Approximate values from a learned model (not first-principles results).

compound  symmetry  functional  DOS at the Fermi level [per eV per atom]
NbNi₄Al  R3̄m  ML-DFT-r2SCAN  0.9